Surrogate-model predictions

Within surrogate r2SCAN+rVV10, a P63/mmc Zn(0001)/P63/mcm Sc5Si3(0001) junction is found to have an interface separation energy of 2.32 J/m².
Within surrogate r2SCAN+rVV10, an I-4 ZnGa2S4(100)/P42/nmc ZrO2(001) junction is found to have an interface separation energy of 0.66 J/m².
Within surrogate r2SCAN+rVV10, a P63/mcm Y5Ge3(10-10)/F-43m GaSb(110) junction (remark: this method failed a lab check: work of separation) is found to have an interface separation energy of 1.94 J/m².
Within surrogate r2SCAN+rVV10, a Fm-3m Yb(100)/Fm-3m La(100) junction is found to have an interface separation energy of 1.61 J/m².